# Predictions of a model fitted to DFT for materials that may not exist

ML-RPBE predicts that the (101) surface of Pt2O3 (P2/m) has a H adsorption energy (RPBE) of -1.07 eV.

ML-RPBE gives the (112) surface of Mo2CuIn8 (P4/mmm) an O adsorption energy (RPBE) of -0.36 eV.

ML-RPBE predicts that BaYSc<sub>17</sub> (10-11) (R3m, rhombohedral) has a N adsorption energy (RPBE) of -3.21 eV.

ML-RPBE predicts that BaBi<sub>2</sub>O<sub>4</sub> (100) (Pnma, orthorhombic) has a H adsorption energy (RPBE) of 0.57 eV.

an ML model of the study of adsorption in HSE06+D4 (starting from r2SCAN's structures) gives Hf<sub>7</sub>Pt<sub>3</sub>W<sub>7</sub>C<sub>15</sub> (10-11) (R-3m, rhombohedral) an E<sub>ads</sub>(H) from HSE06+D4 of -1.14 eV.

ML-RPBE gives Mn<sub>2</sub>NiAs<sub>2</sub>Pd (011) (Pm, monoclinic) an O adsorption energy (RPBE) of 0.42 eV.

an ML model of the study of adsorption in HSE06 (starting from r2SCAN's structures) gives the (210) surface of BaNb4O6 (P4/mmm) a F adsorption energy (HSE06) of -2.45 eV.

ML-RPBE gives the (110) surface of HfCuAs (F-43m) a N adsorption energy (RPBE) of -1.42 eV.